formula, theory, remark, result
"InxGa1−xAs (x = 0.0625)/Mg0.5Zn0.25Cd0.25S0.1875Se0.8125 heterostructure, pseudomorphic on InP(110)", ML-HSE06 with spin–orbit coupling, this method failed a lab check, VBO (In0.0625Ga0.9375As relative to Mg0.5Zn0.25Cd0.25S0.1875Se0.8125) 1.52 eV
"In0.1875Al0.125Ga0.6875P/ZnSe heterostructure, pseudomorphic on AlAs0.9375P0.0625(001)", ML-HSE06 with spin–orbit coupling, this method failed a lab check, VBO (In0.1875Al0.125Ga0.6875P relative to ZnSe) 0.46 eV
"AlSb/AlxGa1−xSb (x = 0.375) heterostructure, pseudomorphic on InP0.625Sb0.375(001)", ML-HSE06 with spin–orbit coupling, this method failed a lab check, VBO (AlSb relative to Al0.375Ga0.625Sb) -0.30 eV
Al0.25Ga0.75As/InAs0.125P0.875 on Ge(110), ML-HSE06 with spin–orbit coupling, this method failed a lab check, VBO (Al0.25Ga0.75As relative to InAs0.125P0.875) -0.01 eV
"HgxCd1−xS (x = 0.5)/Al0.25Ga0.75As0.75Sb0.25 heterostructure, pseudomorphic on AlAs0.125Sb0.875(001)", ML-HSE06 with spin–orbit coupling, this method failed a lab check, VBO (Hg0.5Cd0.5S relative to Al0.25Ga0.75As0.75Sb0.25) -1.03 eV
"Si1−xGex (x = 0.9375)/Si heterostructure, pseudomorphic on In0.8125Ga0.1875P(001)", ML-HSE06 with spin–orbit coupling, this method failed a lab check, VBO (Si0.0625Ge0.9375 relative to Si) 0.53 eV
"InxGa1−xSb (x = 0.5625)/In0.3125Ga0.6875As0.25Sb0.75 heterostructure, pseudomorphic on GaSb(110)", ML-HSE06 with spin–orbit coupling, this method failed a lab check, VBO (In0.5625Ga0.4375Sb relative to In0.3125Ga0.6875As0.25Sb0.75) 0.30 eV
"HgxZn1−xS (x = 0.5)/In0.125Al0.1875Ga0.6875As heterostructure, pseudomorphic on In0.045Ga0.955As(001)", ML-HSE06 with spin–orbit coupling, this method failed a lab check, VBO (Hg0.5Zn0.5S relative to In0.125Al0.1875Ga0.6875As) -0.92 eV
"AlAs1−xPx (x = 0.3125)/AlxGa1−xAs (x = 0.5625) heterostructure, pseudomorphic on GaAs(001)", ML-HSE06 with spin–orbit coupling, this method failed a lab check, VBO (AlAs0.6875P0.3125 relative to Al0.5625Ga0.4375As) -0.37 eV
"InxGa1−xSb (x = 0.375)/InxAl1−xP (x = 0.3125) heterostructure, pseudomorphic on In0.875Al0.125As(110)", ML-HSE06 with spin–orbit coupling, this method failed a lab check, VBO (In0.375Ga0.625Sb relative to In0.3125Al0.6875P) 1.30 eV
"AlP1−xSbx (x = 0.9375)/ZnTe heterostructure, pseudomorphic on InAs(110)", ML-HSE06 with spin–orbit coupling, this method failed a lab check, VBO (AlP0.0625Sb0.9375 relative to ZnTe) 0.42 eV
"GaSb/HgxMg1−xSe (x = 0.3125) heterostructure, pseudomorphic on CdS0.125Se0.875(001)", ML-HSE06 with spin–orbit coupling, this method failed a lab check, VBO (GaSb relative to Hg0.3125Mg0.6875Se) 1.67 eV
"InxGa1−xAs (x = 0.4375)/InxGa1−xP (x = 0.875) heterostructure, pseudomorphic on AlP(001)", ML-HSE06 with spin–orbit coupling, this method failed a lab check, VBO (In0.4375Ga0.5625As relative to In0.875Ga0.125P) 0.53 eV
"GaAs1−xSbx (x = 0.25)/AlAs1−xPx (x = 0.3125) heterostructure, pseudomorphic on InP(001)", ML-HSE06 with spin–orbit coupling, this method failed a lab check, VBO (GaAs0.75Sb0.25 relative to AlAs0.6875P0.3125) 0.78 eV
"In0.125Al0.8125Ga0.0625N/InxGa1−xN (x = 0.125) heterostructure, pseudomorphic on GaN(0001)", ML-HSE06 with spin–orbit coupling, this method failed a lab check, VBO (In0.125Al0.8125Ga0.0625N relative to In0.125Ga0.875N) -0.57 eV
"AlxGa1−xAs (x = 0.5625)/GaAs1−xSbx (x = 0.25) heterostructure, pseudomorphic on GaAs(110)", ML-HSE06 with spin–orbit coupling, this method failed a lab check, VBO (Al0.5625Ga0.4375As relative to GaAs0.75Sb0.25) -0.74 eV